{"formula": "Li2BeSiS4", "sg": "C2/c", "xc": "ML-DFT (r2SCAN)", "volume per atom [Å^3/atom]": 17.9}
{"formula": "Tl2SiS3", "sg": "Cc", "xc": "ML-hybrid DFT (HSE06)", "volume per atom [Å^3/atom]": 27.7}
{"formula": "Ti2MgAu", "sg": "P4mm", "xc": "ML-DFT (r2SCAN)", "volume per atom [Å^3/atom]": 17.7}
{"formula": "Zr3Tc2Ga", "sg": "P-3m1", "xc": "ML-DFT (r2SCAN)", "volume per atom [Å^3/atom]": 18.0}
{"formula": "InSn5", "sg": "Cmmm", "xc": "ML-DFT (r2SCAN)", "volume per atom [Å^3/atom]": 27.3}
{"formula": "Ac2MnGeO6", "sg": "P21/c", "xc": "ML-r2SCAN+U", "volume per atom [Å^3/atom]": 12.9}
{"formula": "Sc2MgAg3", "sg": "Fmmm", "xc": "ML-DFT (r2SCAN)", "volume per atom [Å^3/atom]": 19.5}
{"formula": "Ti4Si", "sg": "P4/mcc", "xc": "ML-DFT (r2SCAN)", "volume per atom [Å^3/atom]": 16.4}
{"formula": "Ba3GdAl12BrO22", "sg": "P21", "xc": "ML-DFT (r2SCAN)", "volume per atom [Å^3/atom]": 13.9}
{"formula": "La2ZnSn", "sg": "P4/mmm", "xc": "ML-DFT (r2SCAN)", "volume per atom [Å^3/atom]": 28.9}
{"formula": "Ca7Cu16CrO16", "sg": "I-42m", "xc": "ML-r2SCANh", "volume per atom [Å^3/atom]": 12.8}
{"formula": "ScZrTa4C4", "sg": "R-3m", "xc": "ML-DFT (r2SCAN)", "volume per atom [Å^3/atom]": 13.2}
{"formula": "Ti8GaGe2PC4", "sg": "R-3m", "xc": "ML-DFT (r2SCAN)", "volume per atom [Å^3/atom]": 13.2}
{"formula": "AlC3N5", "sg": "P-6", "xc": "ML-r2SCAN+rVV10", "volume per atom [Å^3/atom]": 12.7}
{"formula": "Sr2TiSnO6", "sg": "P21/c", "xc": "ML-hybrid DFT (HSE06)", "volume per atom [Å^3/atom]": 12.5}
{"formula": "NaZn8Cr2GaSn4O8", "sg": "P4mm", "xc": "ML-DFT (r2SCAN)", "volume per atom [Å^3/atom]": 14.9}